All values below are estimates from a machine-learned model of what the named method would give, not calculations or measurements. Some random noise has been added.

Result for the nearest-neighbour configuration of one Nb atom in an interstitial position and Te substituting for O in hexagonal La2O3, surrogate HSE06 level, neutral-state binding energy: 0.6 eV.
Density functional theory with surrogate r2SCAN puts the separation energy per unit area (after relaxation, impurity kept on the side that minimizes the energy) for a layer of Ag(001) on a substrate of WO2(111) (tugarinovite structure) with O at a coverage of 0.15 ML sandwiched between them (remark: not checked against measurements) at about 0.8 J/m2.
In the surrogate r2SCAN+rVV10 description of the TiN(001)/TiSi-ended Mn5Si3-type Ti5Si3(0001) interface after the addition of 13.2 O atoms per square nanometre (remark: this method has passed no lab check, and failed one on pairs that react), the relaxed film-substrate work of separation is about 1.2 J/m2.
Evaluating the defect-pair binding energy (all species neutral, positive for attraction) for H at an interstitial site and an interstitial H atom on neighbouring sites in θ-Al2O3 with surrogate HSE06 gives 0.6 eV.
At the surrogate HSE06 level, the stepwise interstitial binding energy for a single Pd interstitial added to a complex of one vacancy and one Se on adjoining lattice sites in Ge (Fd-3m) (remark: all defects neutral) is 2.83 eV.
If you need the relaxed work of separation (impurity left on the energetically preferred surface) for Sr-ended SrHfO3(101) (orthorhombic perovskite structure) coated with Ce(111), with 12.1 atoms/nm² of O at the boundary (remark: this method failed a lab check: a work of adhesion's change between two substrates), surrogate r2SCAN+rVV10 gives 1.40 J/m2.
For the vanadium interstitial attached to a complex of one vacancy and four In on adjoining lattice sites in germanium, the surrogate HSE06 trapping energy (energy released when the neutral cluster binds one more neutral interstitial) is about 1.80 eV.
In this work, the work of separation (relaxed, with the impurity staying on whichever surface gives the lower energy) for In(101) on HfO2(100) (polar orthorhombic hafnia structure) with 6.6 atoms/nm² of N where the two meet (remark: this method failed a lab check: a work of adhesion's change between two substrates) at the surrogate r2SCAN+rVV10 level is 1.3 J/m².
Here the neutral-interstitial binding energy for a vacancy decorated with one S on adjacent substitutional sites in germanium after capturing the Mn_i defect is given by surrogate HSE06 as 3.31 eV.
In the case of one Al atom in an interstitial position held at a single Sn4V defect in Si, the neutral-interstitial binding energy from surrogate HSE06 is 2.3 eV.
Based on surrogate HSE06, the binding energy (energy released when two neutral defects form a neutral pair) for Zr substituting for La and the Nb_La substitutional defect side by side in rhombohedral LaAlO3 is estimated at 0.49 eV.
